Machine-learning estimates for real and hypothetical materials (not calculations):

Calculations on BaTixGe1−xO3 (x = 0.75)/CaSnO3, coherently strained to (001)-oriented LSAT with an ML model of a dielectric-dependent hybrid+SOC (remark: this method failed a lab check) yield an electron barrier from the first layer into the second of 1.0 eV.
With an ML model of a dielectric-dependent hybrid+SOC, we obtain for Y0.5Bi0.5ScO3/Sr0.5Pb0.5Zr0.25Ti0.75O3 on BiScO3(001) (remark: this method failed a lab check) an electron barrier from the first layer into the second of -1.5 eV.
Calculations on LaAl0.25Y0.75O3/PbHfO3 on LaYO3(001) with an ML model of a dielectric-dependent hybrid+SOC (remark: this method failed a lab check) yield an electron barrier from the first layer into the second of -2.6 eV.
With an ML model of a dielectric-dependent hybrid+SOC, we obtain for β-Al0.75Ga1.25O3/β-AlIn0.5Ga0.5O3 on β-Ga2O3(010) (remark: this method failed a lab check) an electron barrier from the first layer into the second of -0.7 eV.
With an ML model of a dielectric-dependent hybrid+SOC, we obtain for LaxBi1−xGaO3 (x = 0.5)/SrHfO3, coherently strained to (001)-oriented BaTiO3 (remark: this method failed a lab check) an electron barrier from the first layer into the second of 1.3 eV.
With an ML model of a dielectric-dependent hybrid+SOC, we obtain for β-(AlxGa1−x)2O3 (x = 0.625)/β-(AlxGa1−x)2O3 (x = 0.75), coherently strained to (−201)-oriented β-Al0.75In0.25GaO3 (remark: this method failed a lab check) an electron barrier from the first layer into the second of 0.2 eV.
Calculations on NaTaO3/Sr0.5Ca0.5Sn0.25Ti0.75O3 on LSAT(001) with an ML model of a dielectric-dependent hybrid+SOC (remark: this method failed a lab check) yield an electron barrier from the first layer into the second of -0.2 eV.
With an ML model of a dielectric-dependent hybrid+SOC, we obtain for BiScO3/Sr0.5Ca0.5Sn0.25Ti0.75O3, coherently strained to (001)-oriented Sr0.5Ca0.5HfO3 (remark: this method failed a lab check) an electron barrier from the first layer into the second of -0.5 eV.
Calculations on YxBi1−xScO3 (x = 0.5)/BaTiO3, coherently strained to (001)-oriented NdGaO3 with an ML model of a dielectric-dependent hybrid+SOC (remark: this method failed a lab check) yield an electron barrier from the first layer into the second of -1.8 eV.
With an ML model of a dielectric-dependent hybrid+SOC, we obtain for β-Al0.25In0.25Ga1.5O3/β-AlInxGa1−xO3 (x = 0.25), coherently strained to (010)-oriented β-Al1.5In0.5O3 (remark: this method failed a lab check) an electron barrier from the first layer into the second of 0.6 eV.
Calculations on KTaO3/PbGexTi1−xO3 (x = 0.25), coherently strained to (001)-oriented KNbO3 with an ML model of a dielectric-dependent hybrid+SOC (remark: this method failed a lab check) yield an electron barrier from the first layer into the second of -0.1 eV.
With an ML model of a dielectric-dependent hybrid+SOC, we obtain for LaScO3/CaSnO3, coherently strained to (001)-oriented RbTaO3 (remark: this method failed a lab check) an electron barrier from the first layer into the second of -2.2 eV.
With an ML model of a dielectric-dependent hybrid+SOC, we obtain for LaAlxGa1−xO3 (x = 0.75)/KTaO3, coherently strained to (001)-oriented AgTaO3 (remark: this method failed a lab check) an electron barrier from the first layer into the second of -2.1 eV.
With an ML model of a dielectric-dependent hybrid+SOC, we obtain for NaTaO3/LaScO3 on SrTiO3(001) (remark: this method failed a lab check) an electron barrier from the first layer into the second of 2.2 eV.
With an ML model of a dielectric-dependent hybrid+SOC, we obtain for BaTixGe1−xO3 (x = 0.75)/LaAlxGa1−xO3 (x = 0.25), coherently strained to (001)-oriented LaAl0.5In0.5O3 (remark: this method failed a lab check) an electron barrier from the first layer into the second of 2.2 eV.
Calculations on β-Al1.5In0.25Ga0.25O3/β-AlxIn1−xGaO3 (x = 0.75), coherently strained to (010)-oriented β-Al1.25Ga0.75O3 with an ML model of a dielectric-dependent hybrid+SOC (remark: this method failed a lab check) yield an electron barrier from the first layer into the second of -0.5 eV.
With an ML model of a dielectric-dependent hybrid+SOC, we obtain for PbSnO3/YGaxLu1−xO3 (x = 0.25), coherently strained to (001)-oriented KNbO3 (remark: this method failed a lab check) an electron barrier from the first layer into the second of 2.8 eV.
With an ML model of a dielectric-dependent hybrid+SOC, we obtain for BaSnO3/BaxPb1−xTiO3 (x = 0.5), coherently strained to (001)-oriented Ba0.5Pb0.5TiO3 (remark: this method failed a lab check) an electron barrier from the first layer into the second of 0.4 eV.
Calculations on LaScO3/LaAlxY1−xO3 (x = 0.5), coherently strained to (001)-oriented Sr0.5Ca0.5ZrO3 with an ML model of a dielectric-dependent hybrid+SOC (remark: this method failed a lab check) yield an electron barrier from the first layer into the second of 0.5 eV.
Calculations on β-Al0.25In0.25Ga1.5O3/β-(InxGa1−x)2O3 (x = 0.125), coherently strained to (−201)-oriented β-Al0.5In0.25Ga1.25O3 with an ML model of a dielectric-dependent hybrid+SOC (remark: this method failed a lab check) yield an electron barrier from the first layer into the second of -0.1 eV.
Calculations on La0.5Y0.5Al0.75Sc0.25O3/LaLuO3, coherently strained to (001)-oriented SrZr0.5Ti0.5O3 with an ML model of a dielectric-dependent hybrid+SOC (remark: this method failed a lab check) yield an electron barrier from the first layer into the second of 0.3 eV.
Calculations on K0.5Ag0.5NbO3/KTa0.5Nb0.5O3 on GdScO3(001) with an ML model of a dielectric-dependent hybrid+SOC (remark: this method failed a lab check) yield an electron barrier from the first layer into the second of 0.2 eV.
With an ML model of a dielectric-dependent hybrid+SOC, we obtain for PbTiO3/NaNbO3, coherently strained to (001)-oriented SrTiO3 (remark: this method failed a lab check) an electron barrier from the first layer into the second of -0.2 eV.
With an ML model of a dielectric-dependent hybrid+SOC, we obtain for BaZrO3/LaInO3, coherently strained to (001)-oriented La0.5Bi0.5ScO3 (remark: this method failed a lab check) an electron barrier from the first layer into the second of 0.2 eV.